Machine-learning estimates, not calculations

Cd(i) in the +2 charge state in SiC in P63mc (4H) was studied in surrogate r2SCAN, where its kinetic barrier to long-range diffusion equals 1.31 eV.

Se_int in the +2 charge state in anatase TiO2 was studied in estimated r2SCAN, where its kinetic barrier to long-range diffusion equals 1.2 eV.

Interstitial As in the +1 charge state in ZrO2 in P42/nmc (tetragonal) was studied in ML-predicted r2SCAN, where its kinetic barrier to long-range diffusion equals 1.37 eV.

Within ML-predicted r2SCAN, O interstitial, q = -2 in AlAs (zinc-blende) is found to have a migration barrier of 2.15 eV.

Pd on interstitial sites, q = +1 in θ-Al2O3 was studied in ML-r2SCAN, where its migration barrier equals 0.36 eV.